# Approximate values from a learned model

Calculations on Au5Pt10Rh2WZr3 [#10] with ML-r2SCAN yield a predicted band gap of 0.00 eV.